Estimates, from a fitted model

Columns: ML-estimated lattice thermal conductivity [W/mK]; ML-estimated volume per atom V₀ [Å³]
Sr₀.₉₄Fe₄Sb₁₂.₀₃Ga₀.₀₅ | 1.66, 22.7
Ta₀.₈₁CoSb₀.₈Bi₀.₂ | 2.65, 17.86
InSeSn | 3.57, 29.8
Sn₀.₃₄Ti₀.₆₆Te₂ | 2.12, 28.6
NbFeSn | 6.1, 17.98
Nb₀.₈₆Co₀.₈₅Rh₀.₁₅Sb | 3.62, 17.76
HfPt₆Pb | 2.09, 16.24
Y3InSe6 | 1.39, 26.5
HgSe₀.₁₉S₀.₈₁ | 0.51, 25.3
AlRu2Zr | 11.2, 15.24
Pd₂Tb₂Zn | 2.63, 20.6
SiSbO₃ | 4.38, 15.31
DyPtIn₂ | 2.96, 21.6
GePrRh | 3.03, 20.5
Yb₀.₈₉₃Ce₀.₀₄₇Ru₄Ge₁₂.₀₇ | 2.36, 16.94
CsK₂NaBeSb₂ | 0.55, 38.3
Cr₂B₇ | 46.4, 7.57
RuGe₀.₁Sb₂Te₀.₉ | 1.33, 23.9
Ca₀.₉₈Fe₃.₉Sb₁₂.₀₈Rh₀.₁ | 1.55, 22.4
Ce0.58Y0.42MgMn | 3.83, 23.1
Pr₂TeS₂ | 3.38, 28.5
In₂TeI | 0.84, 34.1
CuAg2GeSe4 | 0.461, 23.7
PrTeBr | 1.27, 31.9